Surrogate-model predictions

Formula, Space group, System, Theory, Result
BAs, F-43m, "interstitial Mn diffusion, zinc-blende, charge +2", estimated r2SCAN, activation energy for migration 1.95 eV
SiC, F-43m, "Sc migration by the interstitial mechanism, 3C, charge +3", surrogate r2SCAN, migration enthalpy 2.85 eV
WS2, P63/mmc, "I atom at an interstitial site in charge state +3, bulk 2H", ML-r2SCAN, kinetic barrier to long-range diffusion 1.19 eV
ZnTe, F-43m, "C hopping via vacancies, zinc-blende, on Zn's site, paired with a vacancy of Zn, charge -2", ML-estimated HSE06, migration barrier 2.03 eV
BeO, P63mc, "Ge migration by the interstitial mechanism, wurtzite, charge +4", ML-r2SCAN, migration barrier 2.64 eV
HfSiO4, I41/amd, "migration of interstitial C, zircon-type, charge 0", ML-estimated r2SCAN, migration barrier 1.7 eV
"In0.5Ga0.5As, with In and Ga in alternate (001) planes (the real alloy is mostly random)", -, mobile interstitial Mo carrying total charge +1, surrogate r2SCAN, migration barrier 0.66 eV
Y2O3, -, "Na interstitial [+1], bixbyite", estimated HSE06, energy barrier for diffusion (excluding formation) 1.32 eV